These calculated values have been blurred a little, so none is exact

approximate HSE06 run on wurtzite GaN, Si on Ga's site next to Sn on Ga's site finished: binding energy at E_F = the conduction band's bottom = -0.54 eV
approximate HSE06 run on monoclinic HfO2, In on Hf's site next to N on O's site finished: binding energy (positive if they attract) (In_Hf(-1) + N_O(+4) → In_Hf–N_O(+3)) = 1.89 eV